ML-HSE06 + SOC predicts that the junction between In₀.₁₂₅Al₀.₃₁₂₅Ga₀.₅₆₂₅N and AlN, (101̄0) orientation, at the in-plane lattice constant of Al₀.₇₅Ga₀.₂₅N (remark: this method failed a lab check) has a valence band step from the second layer to the first layer of 0.84 eV. ML-r²SCAN predicts that MgTl2Ga2Pb2O11 (space group P-1) has an estimated Eg of 0.55 eV. ML-HSE06 predicts that Al₇O₉ (space group No. 12) has an estimated Eg of 0.51 eV. ML-DD-r2SCANH with spin-orbit coupling predicts that Mg₇Zn₂As₂S₆ (space group No. 164) has an estimated Eg of 1.92 eV.